Estimates for ideal, clean interfaces

Task: estimate the ML-r2SCAN+rVV10 result for I4/mcm CoSn2(110) on P63mc BeO(10-10) (remark: this method failed a lab check: work of separation).
Answer: separation work 0.76 J m⁻²

Q: What does ML-r2SCAN+rVV10 give for P-6m2 ZrTe(10-11) on Fm-3m Li2Se(111) (remark: this method failed a lab check: work of separation)?
A: The separation work is 0.68 J m⁻².

Q: What does ML-r2SCAN+rVV10 give for Al(100) [Fm-3m] on ZrTe2(0001) [P-3m1]?
A: The separation work is 0.52 J m⁻².

Q: What does ML-r2SCAN+rVV10 give for VTc(111) [Pm-3m] on CuAu3(111) [Pm-3m]?
A: The separation work is 3.64 J m⁻².

Task: estimate the ML-r2SCAN+rVV10 result for ScSe(100) [Fm-3m] on BeO(10-10) [P63mc] (remark: this method failed a lab check: work of separation).
Answer: separation work 0.41 J m⁻²

Task: estimate the ML-r2SCAN+rVV10 result for PrHg(111) [Pm-3m] on TmIn3(111) [Pm-3m].
Answer: separation work 1.76 J m⁻²

Task: estimate the ML-r2SCAN+rVV10 result for Fe4N(111) [Pm-3m] on PdSb2(111) [Pa-3].
Answer: separation work 2.8 J m⁻²

Q: What does ML-r2SCAN+rVV10 give for Fe(110) on AlN(10−10) (wurtzite structure) (remark: this method failed its lab check)?
A: The ideal work of separation (W_sep) is 2.49 J m⁻².

Task: estimate the ML-r2SCAN+rVV10 result for Pt2Ge3(100) [Pnma] on LaS(100) [Fm-3m].
Answer: separation work 1.95 J m⁻²

Q: What does ML-r2SCAN+rVV10 give for Fm-3m Rh2P(111) on Pnnm CrB4(100)?
A: The separation work is 3.88 J m⁻².

Task: estimate the ML-r2SCAN+rVV10 result for the La(001)/ζ-Fe2N-type Mo2C(101) interface (remark: this method has passed no lab check, and failed one on pairs that react).
Answer: ideal work of separation (W_sep) 3.3 J m⁻²

Task: estimate the ML-r2SCAN+rVV10 result for LaPt2(111) [Fd-3m] on MgSiN2(010) [Pna21] (remark: this method failed a lab check: work of separation).
Answer: separation work 2.04 J m⁻²